Machine-learning estimates, not calculations

[estimated r2SCAN+rVV10] Fm-3m DyH2(111) on P6/mmm YCu5(0001): W_sep = 2.07 J/m^2
[estimated r2SCAN+rVV10] V2C(110)/TaN(10-10) [P-62m]: W_sep = 4.83 J/m^2
[estimated r2SCAN+rVV10] bcc W(100)/SiC(100) [F-43m] (remark: this method failed a lab check: work of separation): W_sep = 6.16 J/m^2
[estimated r2SCAN+rVV10] Pm-3m YAg(111) on P63/mmc K3P(0001) (remark: this method failed a lab check: work of separation): W_sep = 0.77 J/m^2
[estimated r2SCAN+rVV10] Zn(0001) on Si3N4(10−10) (β-silicon nitride structure) (remark: this method failed its lab check): W_sep = 0.97 J/m^2
[estimated r2SCAN+rVV10] P4/mmm PdHg(101) on I41md TaP(101): W_sep = 2.39 J/m^2
[estimated r2SCAN+rVV10] DyH2(110)/TiRe(100): W_sep = 3.02 J/m^2
[estimated r2SCAN+rVV10] Pa(101)/monoclinic MoO2(100): W_sep = 3.64 J/m^2
[estimated r2SCAN+rVV10] I4/mmm TiAl3(001) on R-3m As(0001): W_sep = 1.9 J/m^2
[estimated r2SCAN+rVV10] Sc3InN(100)/PtSe2(0001): W_sep = 1.95 J/m^2
[estimated r2SCAN+rVV10] Cmcm NiB(111) on Pm-3m HoHg(110): W_sep = 2.84 J/m^2
[estimated r2SCAN+rVV10] Cr2AlC(0001)/PbS(111) (remark: this method failed a lab check: work of separation): W_sep = 1.31 J/m^2